{"formula": "body-centered cubic V", "case": "dilute Rh impurity", "xc": "ML-r2SCAN meta-GGA", "heat of solution from its element [eV]": -1.70}
{"formula": "bcc Nb", "case": "dilute Si impurity", "xc": "ML-r2SCAN meta-GGA", "heat of solution from its element [eV]": -1.10}
{"formula": "La", "sg": "Im-3m", "case": "dilute As impurity", "xc": "ML-r2SCAN meta-GGA", "heat of solution from its element [eV]": -2.40}
{"formula": "C", "sg": "P63/mmc", "case": "dilute Zr solute", "xc": "ML-r2SCAN+rVV10", "heat of solution from its element [eV]": 5.09}
{"formula": "Rh", "sg": "Fm-3m", "case": "dilute Ga impurity", "xc": "ML-r2SCAN meta-GGA", "heat of solution from its element [eV]": -1.23}
{"formula": "Zr", "sg": "Im-3m", "case": "dilute P impurity", "xc": "ML-r2SCAN meta-GGA", "heat of solution from its element [eV]": -1.65}
{"formula": "Ti", "sg": "P63/mmc", "case": "dilute Co impurity", "xc": "ML-r2SCAN meta-GGA", "heat of solution from its element [eV]": 0.61}
{"formula": "W", "sg": "Pm-3n", "case": "dilute P impurity", "xc": "ML-r2SCAN meta-GGA", "heat of solution from its element [eV]": 0.88}